Estimates for ideal, clean interfaces

With ML-estimated r2SCAN+rVV10, we obtain for W(100) [Pm-3n] on a cubic Mo3Ge(100) substrate a work of separation of 6.42 J/m².
With ML-estimated r2SCAN+rVV10, we obtain for cubic VN(100) on a cubic LaZn(110) substrate a work of separation of 1.68 J/m².